Output of a DFT surrogate for materials that may not exist (not simulated directly).

According to ML-DFT-r2SCAN, monoclinic Nb2Cr2TePdRu2 (space group P2/m, #10) has a K_0 of 164 GPa.
According to ML-r2SCAN+rVV10, monoclinic InLa9As8O9 (space group Cm, #8) has a K_0 of 72 GPa.
At the ML-r2SCAN+U level, triclinic NiV5P6O24 (space group P1, #1) shows a K_0 of 144 GPa.
At the ML-r2SCAN+rVV10 level, Rb4Mn2Sb2OSe7I2 (space group P1) shows a K_0 of 16.0 GPa.
According to ML-DFT-r2SCAN, ScTiNb12Cr12Sn6 (space group P-3m1) has a K_0 of 131 GPa.
At the ML-DFT (LDA) level, tetragonal Pd12Ga16AlTa3La8 (space group P-4m2, #115) shows a K_0 of 118 GPa.
According to ML-DFT-r2SCAN, SnSb3 (space group R-3m) has a K_0 of 35.1 GPa.
According to ML-DFT-r2SCAN, monoclinic WRb4S5 (space group P21/m, #11) has a K_0 of 15.1 GPa.